β-Ga2O3(100) covered by Zr2Si / ML-r²SCAN with HSE06 band edges (remark: this method failed a lab check) / n-SBH: 0.1 eV
Ni on β-Ga2O3(-201) / ML-r²SCAN with HSE06 band edges (remark: this method failed a lab check) / n-SBH: 0.8 eV
ZnS(001) covered by Re3B / ML-r²SCAN with HSE06 band edges (remark: this method failed a lab check) / n-SBH: 1.3 eV
CuAl on GaAs(001) / ML-r²SCAN with HSE06 band edges (remark: this method failed a lab check) / n-SBH: 0.6 eV
Cr3Ga on AlN(000-1) / ML-r²SCAN with HSE06 band edges (remark: this method failed a lab check) / n-SBH: 2.7 eV
AlN(000-1) covered by AuGa2 / ML-r²SCAN with HSE06 band edges (remark: this method failed a lab check) / n-SBH: 2.7 eV
GaN(000-1) covered by RuB2 / ML-r²SCAN with HSE06 band edges (remark: this method failed a lab check) / n-SBH: 0.3 eV
diamond(001) covered by CuS / ML-r²SCAN with HSE06 band edges (remark: this method failed a lab check) / n-SBH: 4.1 eV